ML estimates (not simulated directly):

* Y5Al2Sn (I4/mcm): ML-r2SCAN plasma frequency 1.84 eV
* Hf4NiAg (P4/mmm): ML-r2SCAN plasma frequency 3.65 eV
* Hf2RuGa8 (P4/mmm): ML-r2SCAN, from the Fermi surface mean plasma frequency 5.28 eV
* Ca2Rh3IrAs4 (Amm2): ML-r2SCAN plasma frequency 3.30 eV
* NiPt3 (P31m): ML-r2SCAN plasma frequency 6.32 eV
* ZrSc2Ga (P21/m): ML-r2SCAN plasma frequency 2.24 eV
* PdZn2Pt9 (P4/mmm): ML-r2SCAN plasma frequency 5.17 eV
* Ca3ZrAlClO (P-1): ML-r2SCAN+rVV10 plasma frequency 1.61 eV
* Ba2YScSe4 (P2/m): ML-r2SCAN+rVV10 plasma frequency 3.77 eV
* Ni3Zr4Zn (Cmce): ML-r2SCAN, from the Fermi surface mean plasma frequency 2.68 eV
* Nb2Cu (I4/mmm): ML-r2SCAN plasma frequency 5.48 eV
* Zr3CoGe2 (Pnma): ML-r2SCAN plasma frequency 1.75 eV
* Pr6Al2Ge2BiAs4 (P21/m): ML-r2SCAN+rVV10 plasma frequency 2.34 eV
* Nb3Sb (Pm-3n): ML-r2SCAN plasma frequency 2.30 eV
* Ga18Ni3Ag6PdPt2 (R-3): ML-r2SCAN plasma frequency 4.36 eV
* ScNi6Si4 (P-6m2): ML-r2SCAN plasma frequency 3.23 eV
* ErNi3Cu2 (P6/mmm): ML-r2SCAN plasma frequency 4.05 eV
* TiTa3Fe8 (R3m): ML-r2SCAN plasma frequency 3.29 eV
* SrRh4Si3 (P4/mmm): ML-r2SCAN plasma frequency 4.30 eV
* Fr2NaMgF6 (Fm-3m): ML-r2SCAN plasma frequency 0.78 eV
* La2Rh2Si (P4/mbm): ML-r2SCAN plasma frequency 3.41 eV
* ScIr4Si (P-6m2): ML-r2SCAN plasma frequency 3.68 eV
* Sr5PrMn2CoRuO14 (Cm): ML-r2SCAN+U plasma frequency 1.45 eV
* ScZn8InGe2 (C2/m): ML-r2SCAN plasma frequency 5.08 eV